crystal; space group; method; hole effective mass mp* [m_e]
SbAsF10; Fmm2; ML-r2SCAN+rVV10; 21.3
NaCuZnSnS4; I-4; ML-r2SCAN+rVV10; 1.35
BaSrCaPbS9; P-1; ML-DFT-r2SCAN; 1.40
C15H15NSe2; P-1; ML-r2SCAN+rVV10; 5.9